Estimates from a network trained on simulations for known or invented materials:

Calculations on KLiCu2Cl4 (I222) with ML-r2SCAN+rVV10 yield an energy separation between the two highest valence bands of 1.190 eV.
Calculations on LiH15C16Se2Br4 (P3) with ML-r2SCAN+rVV10 yield an energy separation between the two highest valence bands of 0.049 eV.